Machine-learning estimates, not calculations

Formula & Symmetry & Case & Method & Migration barrier [eV] \\
\hline
HfO2 & Pca21 & Ru on interstitial sites [+2], polar orthorhombic & ML-predicted r2SCAN & 3.21 \\